ordered Ta2.5Nb1.5TcRh (I4/mmm, tetragonal) by ML-r2SCAN meta-GGA => interband ε2 (2 eV) 32.4
Ta21Nb10Zn2Cu3 (Pmmm) by ML-r2SCAN meta-GGA => interband ε2 (2 eV) 21.6
YPt2FeSi2 (P-3m1, trigonal) by ML-r2SCAN meta-GGA => interband ε2 (2 eV) 15.9
Ag3SeF2 (Immm) by ML-r2SCAN meta-GGA => interband ε2 (2 eV) 3.59
Y2CrZnC (P4/mmm, tetragonal) by ML-r2SCAN meta-GGA => interband ε2 (2 eV) 15.7
YIn3Ru4 (R-3m, rhombohedral) by ML-r2SCAN meta-GGA => interband ε2 (2 eV) 14.1
Pt8Au2Ge (C2/m) by ML-r2SCAN meta-GGA => interband ε2 (2 eV) 23.5
Sc2Ni2Al (Cmmm, orthorhombic) by ML-r2SCAN meta-GGA => interband ε2 (2 eV) 16.0
MgIn3 (Pm-3m, cubic) by ML-r2SCAN meta-GGA => interband ε2 (2 eV) 13.2
Sc16Bi3Sb2Se8S3 (P2/m) by ML-r2SCAN meta-GGA => interband ε2 (2 eV) 8.4
Mn2TaWN4 (Pmmn, orthorhombic) by ML-r2SCAN meta-GGA => interband ε2 (2 eV) 13.0
Y4AsBi3 (P4/mmm, tetragonal) by ML-r²SCAN+rVV10 => interband ε2 (2 eV) 11.2
BaPdPtGa3 (Cmcm, orthorhombic) by ML-r2SCAN meta-GGA => interband ε2 (2 eV) 17.3
BaSrMg2Al2Au9 (P4mm, tetragonal) by ML-r2SCAN meta-GGA => interband ε2 (2 eV) 14.9
CeBe8Co2Si5 (I4/mmm, tetragonal) by ML-r2SCAN meta-GGA => interband ε2 (2 eV) 20.4
Ti9Zn16GaCu6 (P4/mmm, tetragonal) by ML-r2SCAN meta-GGA => interband ε2 (2 eV) 16.9
In6Zn5 (Immm, orthorhombic) by ML-r2SCAN meta-GGA => interband ε2 (2 eV) 20.7
HfSnTe4 (C2/m) by ML-r²SCAN+rVV10 => interband ε2 (2 eV) 11.5
Na4Sr2Sn3Au18 (R3m, rhombohedral) by ML-r2SCAN meta-GGA => interband ε2 (2 eV) 14.4
Cu8Zn2Ga (C2/m, monoclinic) by ML-r2SCAN meta-GGA => interband ε2 (2 eV) 2.47
Ta2Nb3In3Pd8Au8 (P3m1, trigonal) by ML-r2SCAN meta-GGA => interband ε2 (2 eV) 22.6
Mn4NiIr (F-43m, cubic) by ML-r2SCAN meta-GGA => interband ε2 (2 eV) 33.4
W3V8Mg (R3m, rhombohedral) by ML-r2SCAN meta-GGA => interband ε2 (2 eV) 32.9
CuPd2S2 (Ibam, orthorhombic) by ML-r2SCAN meta-GGA => interband ε2 (2 eV) 12.2